| compound | space group | system | theory | remark | charge-state transition level (+1/0) referenced to the VBM [eV] |
|---|---|---|---|---|---|
| K<sub>4</sub>Ga<sub>3</sub>AlO<sub>8</sub> | Pca2<sub>1</sub> | gallium-on-aluminum antisite | ML-DD-RSH-CAM | further charges may be stable | 2.03 |